ML-PBEsol+U predicts that tetragonal ScSb4O9 (P4/n) has an optical permittivity ε_opt of 5.28.
ML-HSE06 hybrid DFT predicts that BiCrMoO6 (Pna21) has an optical permittivity ε_opt of 6.19.
ML-HSE06 hybrid DFT gives orthorhombic Ba4TiRuO8 (Cmmm) an optical permittivity ε_opt of 4.65.
ML-HSE06 hybrid DFT predicts that monoclinic CaMgAl4F16 (C2/c) has an optical permittivity ε_opt of 1.86.
ML-r2SCAN and r2SCAN+rVV10 predicts that rhombohedral Re3Cu3As4 (R-3) has an optical permittivity ε_opt of 21.8.
ML-HSE06 hybrid DFT gives FeBr3 (Fd-3m) an optical permittivity ε_opt of 4.74.
ML-HSE06 hybrid DFT gives Cu2HgCl4 (I41/a) an optical permittivity ε_opt of 4.10.
ML-r2SCAN meta-GGA gives tetragonal BeGe2Ra2O7 (P-421m) an optical permittivity ε_opt of 3.18.
ML-r2SCAN and r2SCAN+rVV10 predicts that monoclinic Cs3TlSe12 (C2) has an optical permittivity ε_opt of 6.39.
ML-HSE06 hybrid DFT predicts that rhombohedral NaTaOBr4 (R3) has an optical permittivity ε_opt of 3.88.
ML-r2SCAN meta-GGA gives neodymium gallium garnet (Nd3Ga5O12) an optical permittivity ε_opt of 3.94.
ML-r2SCAN and HSE06 gives tetragonal PdGaF6 (I41/acd) an optical permittivity ε_opt of 2.78.